Surrogate-model predictions for known or invented materials (not first-principles results)

1. intermetallic Y6Au5Zn [Cmmm]: ML-DFT (r2SCAN) interband ε2 (2 eV) 7.4
2. lanthanum rhodium gallium silicide (La2Rh5GaSi2) [P4/mbm]: ML-DFT (r2SCAN) interband ε2 (2 eV) 17.4